Machine-learning estimates, not calculations

ML-estimated r2SCAN+rVV10 run on Al(001)/Si-terminated Mo3Si(110) (A15 type) (remark: this method has passed no lab check, and failed one on pairs that react) finished: work of separation = 2.45 J/m²
ML-estimated r2SCAN+rVV10 run on Cu(100) grown on Pt(111) finished: work of separation = 4.3 J/m²